Estimates, from a fitted model

compound | ML-estimated Debye temperature [K]
HoB2H0.5Rh2N0.5 | 390
Ge2Sr3Te6 | 170
Fm-3m Mn2NiSi | 480
Pnma Dy0.64Er0.36MnSi | 360
CoHfTiVZr | 280
CaLa2O8Si2 | 480
Al4HfV2 | 510
B2Os3Sc | 390
Fe3.3Mn0.7 | 440
Br20TaV2 | 110
Pnma KO3Re | 480
BaIr2P4 | 300
CoCu6Sb6 | 270
Sr3Ti4Zn2O13 | 500
Mo5Ge0.9P2.1 | 430
H2InN5O10 | 250